# Approximate values from a learned model

- tetragonal Ta3Zn6Ir19Pt2 (P4/mmm): ML-r2SCAN meta-GGA heat of formation -0.36 eV/atom
- orthorhombic RhSc2Pt5 (Pbam): ML-r2SCAN meta-GGA heat of formation -1.05 eV/atom
- monoclinic MgNb5Ga9Ir3Rh12 (Cm): ML-r2SCAN meta-GGA heat of formation -0.68 eV/atom
- monoclinic NaTl3Th2Te6 (C2/m): ML-r2SCAN+rVV10 heat of formation -1.03 eV/atom